crystal & space group & case & functional & remark & result \\
\hline
Ga$_{0.67}$Sb$_{0.15}$Se$_{0.09}$As$_{0.05}$Si$_{0.04}$ glass & - & - & ML-HSE & a learned potential made the glass & estimated gap without tail states 1.68 eV \\
GaAs0.4375Sb0.5625/In0.125Al0.0625Ga0.8125As on InP(001) & - & - & ML-HSE06 + spin-orbit coupling & this method failed a lab check & electron barrier from the first layer into the second -0.32 eV \\
Au alloyed with N (T = 600 K) & - & - & ML-r²SCAN & - & free energy of segregation to grain boundaries -0.33 eV \\
CsCaMn$_2$TlCrCl$_{12}$ & C2 & - & ML-r²SCAN+U+rVV10 & - & hole mass 6.2 m_e \\
Mn$_3$CrO$_8$(0001) slab & R$\bar{3}$m & - & an ML model of the study of adsorption in HSE06+D4 (starting from r²SCAN's structures) & - & adsorption energy of S by HSE06+D4 0.86 eV \\
MgZnW$_2$N$_4$ & Pm & - & ML-HSE & - & estimated band gap 0.87 eV \\
ThSe (100) on an InSe (0001) [P6$_3$/mmc] substrate, lattice match 2 & - & - & ML-r²SCAN+rVV10 & this method failed a lab check & work of separation 0.89 J/m² \\
Si$_{0.0625}$Ge$_{0.84375}$Sn$_{0.09375}$/SiGe (Ge fraction 0.65625) heterojunction on Si(001) & - & - & ML-HSE06 + spin-orbit coupling & this method failed a lab check & electron barrier from the first layer into the second -0.04 eV \\
SbNaTe2 & Pnma & - & ML-r²SCAN+D4 & - & estimated band gap 1.03 eV \\
In$_2$SiSb & P6$_3$/mcm & - & ML-HSE & - & estimated band gap 0.00 eV \\
Hf$_3$TaOs$_2$C(100) slab & Fd$\bar{3}$m & - & ML-r²SCAN & - & surface energy 2.96 J/m2 \\
Co$_5$Al$_2$ & R$\bar{3}$m & - & ML-GGA-PBEsol & - & resistivity at 300 K 8.0 μΩ cm \\
S$_{0.53}$Se$_{0.24}$Ge$_{0.23}$ glass & - & - & ML-r²SCAN+rVV10 & a learned potential made the glass & Young's modulus 11.9 GPa \\
PbZr0.75Sn0.25O3/LaScO3 on SrSn0.75Ti0.25O3(001) & - & - & an ML model of a dielectric-dependent hybrid + spin-orbit coupling & this method failed a lab check & hole barrier from the first layer into the second 0.69 eV \\
fcc aluminium & - & Zr as a dilute alloying solute & ML-r²SCAN & - & heat of solution from its element -1.31 eV \\
Sc$_6$Nb$_3$C$_8$(3$\bar{1}$$\bar{2}$1) slab & P$\bar{3}$1m & - & ML-r²SCAN & - & work function 3.73 eV \\
zirconium (Zr) & P6$_3$/mmc & Ca as a dilute alloying solute & ML-r²SCAN & - & heat of solution from its element 1.10 eV \\
LaEr$_3$Ga$_7$Cu & R3m & - & ML-r²SCAN & - & resistivity at 300 K 42.6 μΩ cm \\
MoO$_3$ (100) covered by PtCoO$_2$ (01$\bar{1}$2) & - & - & ML-r²SCAN+rVV10 with HSE06 band edges & this method failed a lab check & electron barrier 0.25 eV \\
Ag$_2$ZnSiTeS$_3$ & Cm & - & ML-r²SCAN & - & electronic permittivity 6.76 \\
TlMgVCl6 & C2/c & - & ML-r²SCAN+U+rVV10 & - & hole mass 3.6 m_e \\
In$_6$Si$_2$GeSeS$_2$ & P2$_1$/m & - & ML-r²SCAN & - & mean linear thermal expansion at 300 K 7.9 ppm/K \\
KBaZrTaO$_6$ & P4/nmm & - & ML-r²SCAN & - & estimated band gap 3.00 eV \\
BaNi$_3$Sb$_2$(20$\bar{1}$) slab & C2/m & - & ML-r²SCAN+rVV10 & - & surface energy 0.86 J/m2 \\
Al0.4375Ga0.5625As/In0.25Al0.25Ga0.5P on GaAs(001) & - & - & ML-HSE06 + spin-orbit coupling & this method failed a lab check & electron barrier from the first layer into the second -0.22 eV \\
Cs$_4$Hg$_5$PdS$_8$(001) slab & C2 & - & ML-r²SCAN+rVV10 & - & surface energy 0.28 J/m2 \\
La$_4$CoOS$_6$(11$\bar{2}$0) slab & P6$_3$mc & from the bulk band edges & ML-HSE & - & ionization potential 6.03 eV \\
1L PtS$_2$/PdTe$_2$ interface & - & - & ML-r²SCAN+rVV10 with HSE06 band edges & this method failed a lab check & electron barrier 0.74 eV \\
Ba$_3$CrN$_4$ & Pnma & interstitial H atom & ML-HSE & further charges may be stable & transition level above valence band (+1/0) 1.82 eV \\
Hf3Nb6AlCN4 & C2/m & - & ML-r²SCAN & - & shear modulus 115 GPa \\
non-crystalline Co$_{0.88}$Na$_{0.08}$Hf$_{0.04}$ & - & - & ML-r²SCAN & a learned potential made the glass & formation energy 0.14 eV/atom \\
barium metavanadate (BaV$_2$O$_6$) & P$\bar{3}$1m & temperature: 300 & ML-r²SCAN & - & mean lattice thermal conductivity with one isotope of each element at 300 K by the Boltzmann equation in r2SCAN 2.41 W/(m K) \\